Compound  Space group  Theory  Result
In2Pd6RuSr3  P6_3/mmc, hexagonal  ML-r²SCAN  plasma frequency 2.85 eV
Zn2Ga2O5  P21  ML-HSE  electronic permittivity 3.39
BiO6RhTe  P312, trigonal  ML-r²SCAN  mean lattice thermal conductivity with one isotope of each element at 300 K by the Boltzmann equation in r2SCAN 7.1 W/(m K)
cubic SrS(100)/orthorhombic Rb2PtS2(001) interface  -  ML-r2SCAN+rVV10 with HSE06 band edges  valence offset (film less substrate) -2.06 eV